These calculated values have been blurred a little, so none is exact.

Going by approximate PBE0, the binding energy (Ti$_{Si}$ (q = 0) + V$_{N}$ (q = +1) → (Ti$_{Si}$-V$_{N}$) (q = +1), energy released on pairing) for a complex of Ti on the Si site and a N vacancy in beta-silicon nitride (P6$_3$/m, hexagonal) should be about 1.0 eV.
The approximate r2SCAN number for the vacancy formation energy (VFE) of Ge migration by the vacancy mechanism in Cu (Fm-3m, fcc, on Cu's site, paired with a vacancy of Cu) is about 1.0 eV.
The approximate r2SCAN data give the segregation energy at the most favourable site for Co alloyed with Zn (T = 550 K) as about -0.61 eV.
For the energy difference ΔE for Ge-site substitution in the first Ge atomic layer, measured from the main interface site of substitutional Pb on Ge or Si sites at the Ge/Si$_{0.25}$Ge$_{0.75}$(001) interface (sheet concentration of 1.59×10¹⁴ atoms/cm²) (remark: the alloy is an ordered stand-in), approximate HSE06 yields 0.0 eV.
Approximate r2SCAN | Zn in place of Ge or Si at the interface of Ge on Si(001) (1.69×10¹⁴ per cm²) | energy change on moving the impurity from the main interface site to a substitutional site in the silicon interior | about 0.80 eV
As for Mn diffusing interstitially in 3C-silicon carbide (singly positive) (remark: At the highest saddle the closed shell isn't the lowest electronic state; If the spin changes on the way, to 4 unpaired electrons, the barrier in r2SCAN could be as low as 2.45 eV; If the spin changes on the way, to 4 unpaired electrons, the barrier in HSE06 could be as low as 2.24 eV; If the spin changes on the way, to 2 unpaired electrons, the barrier in r2SCAN in the smaller cell could be as low as 3.25 eV), the E$_{mig}$ for 3D diffusion with approximate HSE06 comes out at 4.18 eV.
Approximate r²SCAN with hybrid band edges predicts the hole tunneling barrier for a film of amorphous TiO$_{1.71}$N$_{0.19}$ on InAs (remark: a learned potential made the glass; this method failed its lab check) to be about 1.9 eV.
